Estimates, from a fitted model

# ML-estimated thermal conductivity [W/(cm K)]; ML-estimated highest zone-center phonon frequency [cm⁻¹]; ML-estimated formation enthalpy [eV/atom]
SrSb6O10 is 0.016 720 -1.73
Hf3Be3Hg4 is 0.19 400 -0.21
Sr4In2Bi3Pt4 is 0.057 180 -0.84
SrH2O2 is 0.08 3900 -2.01
CdSe3As is 0.009 280 -0.31
OsNdS3 is 0.021 380 -1.34
KSnI3 is 0.0037 130 -0.96
Mn2Si is 0.09 420 -0.33
Hf3Ba4S10 is 0.010 400 -2.12
Ag3LiS2 is 0.0051 350 -0.46
BiCuOCl2 is 0.0079 550 -1.02
Cs3Ta3Fe2O12 is 0.020 890 -2.59
MoGd3O6Br3 is 0.014 790 -2.87
NiKSb is 0.14 260 -0.34
Zn0.65Ba0.35F2 [Fm-3m] is 0.021 490 -3.20
Cd3As2S8 is 0.013 430 -0.42